Please note that all values here are machine-learned estimates of the indicated method's results, not actual calculations or measurements. Some random noise has been added.

The binding energy (positive if they attract) (between neutral defects) for an interstitial Ti atom paired with an interstitial Ta atom (Tiᵢ–Taᵢ) in ceria (cerium(IV) oxide), according to estimated HSE06, is 0.3 eV.
Question: For the (Ga_Hf–W_Si) defect complex in zircon-type hafnium(IV) silicate, what is the binding energy Eb (neutral defects, energy released on pairing) in estimated HSE06? Answer: 2.5 eV.
Question: For a complex of a Zn-on-Ce substitution and interstitial Al in ceria (CeO2), what is the binding energy (positive if they attract) (between neutral defects) in estimated HSE06? Answer: 5.3 eV.
Modelling the C(i)-Mo(i) associate in rhombohedral perovskite LaAlO3 with estimated HSE06, one finds that the binding energy (positive if they attract) (between neutral defects) is about 4.5 eV.
Note that the estimated HSE06 binding energy E_b (neutral pair from neutral constituents, isolated defects minus complex) for V_F–Bi_Ca in cubic CaF2 is -0.56 eV.
Next is the nitrogen-on-Se substitution adjacent to the silicon-on-W substitution in monolayer WSe2, where estimated HSE06 puts the defect binding energy (pair and separate parts all uncharged, positive means bound) at 0.7 eV.
In the estimated HSE06 description of interstitial Mn next to interstitial S in ZnTe (F-43m), the binding energy (positive if they attract) (between neutral defects) is 2.29 eV.
Going by estimated HSE06, the pair binding energy (neutral pair from neutral constituents, energy cost of separating the pair) for the selenium–fluorine complex (Se(As)–F(As)) in CuAu-I ordered InGaAs2 (ordered alloy structure) should be 0.22 eV.
For the binding energy (positive if they attract) (between neutral defects) of a sodium atom occupying a lanthanum lattice site next to tungsten in an interstitial position in hexagonal lanthana (P-3m1, no. 164), estimated HSE06 yields 5.6 eV.
The estimated HSE06 functional places the complex binding energy for neutral pair from neutral constituents (energy cost of separating the pair) for a pair made of substitutional Li on the Sn site and substitutional C on the Sn site in rutile tin dioxide at about 0.96 eV.
For N at an interstitial site complexed with Sc at an interstitial site (N_i–Sc_i) in ZnTe (#216), estimated HSE06 gives the binding energy (positive if they attract) (between neutral defects) as about 3.4 eV.
With the estimated HSE06 functional, the pairing energy for neutral defects (energy cost of separating the pair) for C on S's site next to interstitial W in zinc-blende ZnS (F-43m) works out to 5.39 eV.
For a system consisting of a cobalt–tantalum defect pair (Co_i–Ta_i) in hafnium silicate (I41/amd), the estimated HSE06 binding energy (positive if they attract) (between neutral defects) is 1.2 eV.
The estimated HSE06 functional places the pairing energy (> 0 is attractive) for neutral pair from neutral constituents for the O-Li pair ($\mathrm{O_{i}}$–$\mathrm{Li_{i}}$) in ZnGaInO$_{4}$ (P2/m, long-range-ordered alloy) at about 1.2 eV.
With the estimated HSE06 functional, the binding energy (positive if they attract) (between neutral defects) for H on the O site neighboring W at an interstitial site in tetragonal germanium(IV) oxide works out to 3.00 eV.
At the estimated HSE06 level, the association energy (positive if bound) for neutral defects for the H–Sb complex (H(C)–Sb(C)) in cubic C (Fd-3m) is about 9.54 eV.
With exchange and correlation described by estimated HSE06, the complex binding energy (positive = bound) for neutral defects for the Sn_B-Scᵢ associate in cubic BAs is 0.1 eV.
The estimated HSE06 result for the E_b (neutral defects, positive means attraction) of interstitial Na next to interstitial W in β-Ga2O3 (C2/m) is 0.82 eV.
